Estimated by a model fitted to DFT

Calculations on Mg on the Hf site adjacent to As on the Hf site in monoclinic hafnium oxide (P2_1/c) with ML-DFT-HSE06 (remark: shallow levels aren't counted) yield a (-/3-) defect level above the top of the valence band of 3.69 eV.